| compound | theory | remark | work of separation W_sep [J m-2] |
|---|---|---|---|
| CuAu₃(111) (Pm3̄m) with a PdCoO₂(011̄5) (R3̄m) overlayer | ML-r²SCAN+rVV10 | this method failed a lab check | 2.18 |
| PbTiO₃(100) (P4mm) with an AlF₃(011̄2) (R3̄c) overlayer | ML-r²SCAN+rVV10 | this method failed a lab check | 0.94 |
| OsAs₂(001) (Pnnm) with an In₄Se₃(010) (Pnnm) overlayer | ML-r²SCAN+rVV10 | this method failed a lab check | 1.05 |
| BiScO₃(010) (Cc) with a VH₂(111) (Fm3̄m) overlayer | ML-r²SCAN+rVV10 | this method failed a lab check | 1.18 |